ML-r2SCAN+rVV10 with HSE06 band edges gives Mg incorporated on the Al sublattice in AlHg$_2$AgTe$_4$ (space group I$\bar{4}$2m) (remark: further charges may be stable) a (0/−) defect level above the top of the valence band of 0.0 eV. ML-DD-RSH-CAM gives Cd incorporated on the In sublattice in Pt$_2$InLuO$_7$ (space group P$\bar{1}$) (remark: further charges may be stable) a (0/−) defect level above the top of the valence band of 0.7 eV. ML-r2SCAN+rVV10 with HSE06 band edges gives Mg on Ga's site in Cu3Ga3Te4Se2 (space group C2) (remark: further charges may be stable) a (0/−) defect level above the top of the valence band of 0.0 eV. ML-hybrid DFT (HSE06) predicts that a Ta antisite on the In site in barium indium tantalate (Ba$_2$InTaO$_6$) (space group Pm) (remark: further charges may be stable) has a (0/−) defect level above the top of the valence band of 4.8 eV. ML-r2SCAN with HSE06 band edges predicts that Si on Ga's site in CuGa3As2Se2 (space group P-4m2) (remark: further charges may be stable) has a (0/−) defect level above the top of the valence band of 1.2 eV. ML-DD-RSH-CAM gives As incorporated on the O sublattice in Ag$_{10}$Si$_4$O$_{13}$ (space group P$\bar{1}$) (remark: further charges may be stable) a (0/−) defect level above the top of the valence band of 2.0 eV. ML-r2SCAN with HSE06 band edges gives Ta on Si's site in Cu2MgSiTeSe3 (space group Cm) (remark: further charges may be stable) a (0/−) defect level above the top of the valence band of 1.6 eV. ML-hybrid DFT (HSE06) predicts that Nb incorporated on the O sublattice in Co$_2$BaGeO$_6$ (space group I4/mmm) (remark: further charges may be stable) has a (0/−) defect level above the top of the valence band of 2.8 eV. ML-hybrid DFT (HSE06) gives a S vacancy in Ag$_3$As$_4$S$_3$Br$_3$ (space group Pnma) (remark: further charges may be stable) a (0/−) defect level above the top of the valence band of 1.8 eV. ML-r2SCAN+rVV10 with HSE06 band edges gives Se incorporated on the Br sublattice in praseodymium oxybromide (PrOBr) (space group P4/nmm) (remark: further charges may be stable; 4f levels left out) a (0/−) defect level above the top of the valence band of 1.8 eV. ML-r2SCAN with HSE06 band edges gives a Si antisite on the Mg site in Ga$_2$MgSiAs$_4$ (space group I2$_1$2$_1$2$_1$) (remark: further charges may be stable) a (0/−) defect level above the top of the valence band of 1.7 eV. ML-hybrid DFT (HSE06) gives K incorporated on the Ba sublattice in PdBa$_3$As$_2$ (space group R$\bar{3}$m) (remark: further charges may be stable) a (0/−) defect level above the top of the valence band of 0.0 eV. ML-hybrid DFT (HSE06) gives N incorporated on the O sublattice in Ba$_3$Al$_2$O$_6$ (space group Pnnm) (remark: further charges may be stable) a (0/−) defect level above the top of the valence band of 2.1 eV. ML-r2SCAN with HSE06 band edges gives Pb on Sb's site in Cu3SbSe3 (space group Pnma) (remark: further charges may be stable) a (0/−) defect level above the top of the valence band of 0.0 eV. ML-hybrid DFT (HSE06) gives Li incorporated on the Ca sublattice in Bi$_2$CaBa$_2$ (space group Cmc2$_1$) (remark: further charges may be stable) a (0/−) defect level above the top of the valence band of 0.1 eV. ML-r2SCAN with HSE06 band edges gives an interstitial H atom in sulvanite-type copper vanadium selenide (remark: further charges may be stable) a (0/−) defect level above the top of the valence band of 1.2 eV.